Learned estimates of DFT results for real and hypothetical materials (not first-principles results):

Formula  Symmetry  Case  Method  Remark  Result
MgSe/In0.9375Al0.0625As0.6875P0.3125 on InAs(001)  -  -  ML-HSE06+SOC  this method failed a lab check  Ec(second layer) - Ec(first layer) -1.11 eV
(20-1) monoclinic Hf15Li7Mg4N25 surface  C2/m  -  ML-r²SCAN  -  IP 4.09 eV
monoclinic tantalum(V) oxide  C2/c  tungsten atom occupying a tantalum lattice site (W_Ta)  ML-r2SCAN with HSE06 band edges  further charges may be stable  (0/+1) donor level above the valence band 3.62 eV
hexagonal WC(10-11) on rhombohedral InF3(01-12)  -  -  ML-r2SCAN+rVV10 with HSE06 band edges  this method failed a lab check  n-SBH 0.45 eV
Lu contact to ZnO(000-1)  -  -  ML-r2SCAN with HSE06 band edges  this method failed a lab check  n-SBH -0.08 eV
FePt contact to c-BN(001)  -  -  ML-r2SCAN with HSE06 band edges  this method failed a lab check  n-SBH 3.40 eV
In0.8125Al0.1875As0.5625P0.4375–GaP heterointerface, (001) orientation, at the in-plane lattice constant of InP  -  -  ML-HSE06+SOC  this method failed a lab check  Ec(second layer) - Ec(first layer) 0.03 eV
orthorhombic GaPd5Te4  Cmcm  -  ML-r2SCAN+rVV10  -  bulk modulus B 93 GPa
Ti2O3  Fddd  (111) surface  ML-r2SCAN+rVV10  -  WF 3.31 eV
CaAu5 contact to InGaP2(001)  -  -  ML-r²SCAN  -  interfacial energy γ 0.10 J/m2
trigonal AlAsPd6Sr2  P-31m  -  ML-r²SCAN  -  bulk resistivity at room temperature 33.2 μΩ·cm
orthorhombic O8Sn3Ti  Immm  temperature: 300  ML-r²SCAN  -  direction-averaged phonon thermal conductivity of the isotopically pure crystal at 300 K from the Boltzmann transport equation with r2SCAN 22.5 W/m·K
ErH2 contact to AlN(10-10)  -  -  ML-r2SCAN with HSE06 band edges  this method failed a lab check; 4f levels left out  n-SBH 2.21 eV
amorphous Si73Mo14Ba13 oxide  -  -  ML-r2SCAN with HSE06's shift  a learned potential made the glass; this method failed a lab check  estimated Tauc-plot optical bandgap 4.46 eV
Mg2Ge3SbAs2P3  P1  temperature: 300  ML-r²SCAN  -  direction-averaged phonon thermal conductivity of the isotopically pure crystal at 300 K from the Boltzmann transport equation with r2SCAN 9.0 W/m·K
triclinic AgInS5Zn3  P1  iron atom occupying a zinc lattice site (Fe_Zn)  ML-r2SCAN with HSE06 band edges  further charges may be stable  (-1/0) acceptor level above the valence band 2.52 eV